Calculated results with some random noise added

N on O's site next to Ti on Hf's site in monoclinic HfO2 (P21/c) was studied in approximate DFT-HSE06, where its binding energy (positive if they attract) (N_O(-1) + Ti_Hf(0) → N_O–Ti_Hf(-1)) equals 0.07 eV.
Within approximate DFT-HSE06, a complex of vanadium on the Si site and a Si-on-C antisite in 4H-SiC is found to have a transition level above valence band (0/-1) of 2.79 eV.
Within approximate DFT-HSE06, the Sr–Al complex (SrZr–AlZr) in baddeleyite (ZrO2) (remark: the host may rearrange around Al_Zr–Sr_Zr(-1); the host may rearrange around Sr_Zr(0)) is found to have a binding energy (positive if they attract) (Al_Zr(-1) + Sr_Zr(0) → Al_Zr–Sr_Zr(-1)) of 1.75 eV.
Ga on Al's site next to Y on Al's site in alpha-Al2O3 (R-3c) was studied in approximate DFT-HSE06, where its binding energy (positive if they attract) (Ga_Al(0) + Y_Al(+1) → Ga_Al–Y_Al(+1)) equals 0.05 eV.